crystal	method	result
Ge (111) covered by BePd	ML-DFT-r2SCAN	interface energy E_int 0.6 J m-2
a-Te0.58As0.22Ge0.2	an ML model of a learned potential	mass density ρm 5.2 g/cc